# ML estimates

PtPd (space group Fmmm, orthorhombic) by ML-PBEsol -> phonon-limited resistivity at 300 K 9.3 μΩ cm
Sn$_{2}$SiTe$_{2}$ (space group P$\bar{1}$, triclinic) by ML-PBEsol -> phonon-limited resistivity at 300 K 64 μΩ cm
DyTiCo$_{12}$B$_{10}$Pd (space group I4/mmm, tetragonal) by ML-r²SCAN -> phonon-limited resistivity at 300 K 34.4 μΩ cm
V$_{4}$CN$_{3}$ (space group P$\bar{6}$m2, hexagonal) by ML-r²SCAN -> phonon-limited resistivity at 300 K 10.6 μΩ cm
PrPt$_{2}$P$_{2}$ (space group I4/mmm, tetragonal) by ML-r²SCAN -> phonon-limited resistivity at 300 K 39.7 μΩ cm
NaSi$_{9}$Ni$_{4}$As$_{3}$ (space group Pmma, orthorhombic) by ML-PBEsol -> phonon-limited resistivity at 300 K 30.8 μΩ cm
ZrPtAu (space group P6$_{3}$/mmc, hexagonal) by ML-PBEsol + spin-orbit coupling -> phonon-limited resistivity at 300 K 25.5 μΩ cm
AlTi$_{4}$S$_{8}$ (space group F$\bar{4}$3m, cubic) by ML-r²SCAN -> phonon-limited resistivity at 300 K 107 μΩ cm
Ag3Cd (space group Pm-3m) by ML-r²SCAN -> phonon-limited resistivity at 300 K 3.52 μΩ cm
Zr6RhAs2 (space group P-62m) by ML-r²SCAN -> phonon-limited resistivity at 300 K 60 μΩ cm
MnCrCo$_{2}$Te$_{9}$ (space group P2/m, monoclinic) by ML-r²SCAN -> phonon-limited resistivity at 300 K 88 μΩ cm
TiRu2Mg2 (space group I4/mmm) by ML-r²SCAN -> phonon-limited resistivity at 300 K 14.5 μΩ cm